Compound & Symmetry & Functional & Surface energy per unit area [J/m²] \\
\hline
Al2 Ru1 Sn4 (001) & C2 & ML-r2SCAN & 0.7 \\
Ag1 F6 Na2 (112) & I4/mmm & ML-r2SCAN & 0.2 \\
As3 Se1 Zr2 (001) & P4/nmm & ML-r2SCAN & 0.4 \\
Ba4 Cu2 In1 N4 Ni3 (100) & C2/c & ML-r2SCAN & 0.7 \\